Approximate values from a learned model for real and hypothetical materials.

At the ML-r2SCAN meta-GGA level, orthorhombic Sm₄Dy₅Co₁₇Si₃B₄ (Cmc2₁) shows a plasma energy ħω_p (r2SCAN) of 1.40 eV.

At the ML-r2SCAN meta-GGA level, tetragonal ZnAl₂Sn (P4/mmm) shows a compression modulus of 70 GPa.

According to ML-r2SCAN meta-GGA, orthorhombic La₂InTe (Cmcm) has an E_form of -1.26 eV per atom.

At the ML-r2SCAN, quasi-harmonic to first order level, tetragonal CaCrP₂ (P4/mmm) shows an average linear CTE at 300 K (r2SCAN) of 15.6 10⁻⁶/K.

At the ML-r2SCAN meta-GGA level, the crystalline HfReN₂/a-ZrO₂ interface (remark: a learned potential made the glass; this method failed a lab check) shows an effective metal work function of 4.19 eV.

At the ML-r2SCAN with HSE06 band edges level, Si(001) contacted by VB, with W segregation (remark: this method failed a lab check) shows an n-type SBH of 0.52 eV.

At the ML-HSE06+D3 level, monoclinic Al₆TlHg₃BiTe₁₄ (P2₁/c) shows an E_form of -0.40 eV per atom.

According to ML-r2SCAN+rVV10, GeSe monolayer supported on Hf(0001) has an unrelaxed work of adhesion of 4.47 J/m^2.